Approximate values from a learned model for real and hypothetical materials (not first-principles results)

We ran ML-HSE06 hybrid DFT on Zn5Te4S [P3m1] and found that its predicted lowest direct bandgap is 1.2 eV.
When NiPdAu2 [P-3m1] is calculated with ML-r2SCAN meta-GGA, the ρλ along the worst axis is 15 ×10⁻¹⁶ Ω m².